Machine-learning estimates, not calculations

P63/mmc NiSb(10-10) on P41212 SiO2(001)
functional: estimated r2SCAN+rVV10
remark: this method failed a lab check: work of separation
work per unit area to separate the interface into two free surfaces: 0.82 J m-2

monoclinic ZrTe3(001)/cubic TiW(100) [bcc (100)]
functional: estimated r2SCAN+rVV10
work per unit area to separate the interface into two free surfaces: 2.33 J m-2